Estimates, from a fitted model

# ML-estimated refractive index; ML-estimated bulk modulus K [gigapascals]; ML-estimated thermal conductivity [W/(cm K)]; ML-estimated energy gap [eV]
Cl6 Cs3 Fe1 Na1: 1.63 19.3 0.0065 3.24
Na2CS3: 1.89 19.4 0.016 3.55
CdEuO2 (R-3m): 2.30 110 0.032 1.67
Cl1 N1 S1: 1.93 10.3 0.026 3.48
Rb0.4Cs0.6HS: 1.74 12.8 0.009 4.38
Fe2 O15 S3 Te1: 1.81 53 0.037 2.32
Rb3BaBr2F15: 1.45 17.3 0.0058 4.91
CdH10C3I3N7: 1.77 11.5 0.011 3.56